At the ML-r²SCAN level, Ba2Cu2ZrS5 (space group C2/m) shows an energy of zero-point lattice vibrations of 31.7 meV/atom.
According to ML-r2SCAN+U, NiFeP2O7 (space group C2, No. 5) (at 300 K) has an isochoric heat capacity per unit volume of 2.52 MJ/(m³ K).
At the ML-r²SCAN level, Mg2Sc4Fe3Si4Ni5 (space group P-3, No. 147) shows a largest principal plasma frequency of 2.33 eV.
At the ML-r²SCAN level, Sr2CuSi2O7 (space group P-421m) shows a Curie-Weiss temperature θCW of -13 K.
According to ML-r²SCAN, K3Na3Rh2F12 (space group P63, No. 173) has a Young's modulus of elasticity of 42.1 GPa.
At the ML-r²SCAN level, Pt7Al2Sn2 (space group P-1) shows a worst-axis ρ0λ of 22.9 ×10⁻¹⁶ Ω m².
At the ML-r²SCAN level, Mg2SmTaO6 (space group R3, No. 146) shows an energy of zero-point lattice vibrations of 67.5 meV/atom.
According to ML-r2SCAN + spin-orbit coupling, Na2LaInCl6 (space group R3) has a r²SCAN bandgap including SOC of 3.46 eV.
According to ML-r2SCAN+rVV10 shifted to the HSE06 gap, C11H19ClN2Cd (space group P-1, No. 2) has an optical birefringence at 589 nm of 0.195.
According to ML-r2SCAN+U, BiHg3Ni4S12 (space group Im-3) has a volume-specific absorption cross-section σ_abs/V of a small sphere in H₂O (700–1350 nm) of 7.27 μm²/μm³.
According to ML-r2SCAN+rVV10 and r2SCAN, magnesium selenide (space group Fm-3m, No. 225) has a hole polaron binding energy of 83 meV.
According to ML-r²SCAN, Sr2MnZn4Ga3 (space group P-4m2, No. 115) has a mean sound velocity vm of 2.73 km/s.